amorphous Al₈₃Mn₃B₁₄ (at.%) was studied in ML-DFT (r2SCAN) (remark: a learned potential made the glass; the modulus is about 15% above a fully relaxed glass's), where its elastic modulus (E) equals 94 GPa.

Within ML-r2SCAN with HSE06 band edges, a substitutional Cl impurity at the O site (ClO) in orthorhombic PtLi₂O₂ (Immm) (remark: further charges may be stable) is found to have a (0/+1) CTL above the VBM of 2.06 eV.